| crystal | theory | remark | electron barrier from the first layer into the second [eV] |
|---|---|---|---|
| In0.5625Ga0.4375As–Si0.03125Ge0.96875 heterointerface, pseudomorphic on GaAs(001) | ML-HSE06 with spin–orbit coupling | this method failed a lab check | 0.37 |